Output of a DFT surrogate for materials that may not exist (not simulated directly)

- Li6BaCa3P2N8 [P-3m1]: ML-DD-RSH-CAM predicted band gap 3.2 eV
- monoclinic NpPuRbKO₈ [P2₁/c]: ML-HSE06 predicted band gap 2.7 eV
- monoclinic Cu₂As₂W₃N₃O₃F₁₃ [P2/c]: ML-HSE06 predicted band gap 3.4 eV
- SbTe2 [C2/m]: ML-HSE06+D3 predicted band gap 0.5 eV
- hexagonal ordered In₀.₅Ga₀.₅Te [P6₃mc]: ML-HSE06 predicted band gap 0.9 eV
- rhombohedral Co₂MgF₁₂ [R3̄]: ML-HSE06 predicted band gap 2.6 eV
- monoclinic CuZn₂AlTeS₃ [Cm]: ML-DD-r2SCANH with spin-orbit coupling predicted band gap 2.5 eV
- orthorhombic SnAl₂Ga₂Sb₂Te [Fmm2]: ML-HSE06 predicted band gap 1.0 eV
- monoclinic Tl₂SiTe₄ [P2₁/c]: ML-HSE06 predicted band gap 1.4 eV
- monoclinic C₁₆H₈Br₂N₂ [Cc]: ML-HSE06 predicted band gap 3.5 eV
- Ag4Ta7SbF48 [P1]: ML-GW (G0W0 from r2SCAN) predicted band gap 4.3 eV
- triclinic N₁₆H₁₂BrFO₂S [P1̄]: ML-HSE06 predicted band gap 4.6 eV
- SbTlS3 [Amm2]: ML-HSE06 predicted band gap 1.4 eV
- tetragonal VInBr₂F [P4/mmm]: ML-HSE06 predicted band gap 2.0 eV
- monoclinic Sn₂Li₃RbO₆ [C2/m]: ML-HSE06 predicted band gap 4.8 eV
- Sc2Zr3S9 [R-3m]: ML-HSE06 predicted band gap 1.8 eV
- hexagonal Ti₇YGeN₆ [P6₃/mmc]: ML-HSE06 predicted band gap 0.0 eV
- tetragonal Sn₂RhCoCa [I4̄m2]: ML-HSE06 predicted band gap 0.0 eV
- tetragonal Cr₂LaNaO₈ [I4̄m2]: ML-HSE06 predicted band gap 3.7 eV
- monoclinic TiLuO₂N [P2₁]: ML-HSE06 predicted band gap 3.3 eV
- Al6In2PN7 [Fmmm]: ML-GW (G0W0 from r2SCAN) predicted band gap 2.6 eV
- cubic GaSc₃C₄O₁₄ [Fd3̄m]: an ML model of an optimally tuned hybrid with spin-orbit coupling predicted band gap 6.8 eV
- monoclinic sodium tetratitanate (Na₂Ti₄O₉) [C2/m]: ML-HSE06 predicted band gap 4.8 eV
- tetragonal CdCsAsO₄ [I4̄]: ML-HSE06 predicted band gap 4.5 eV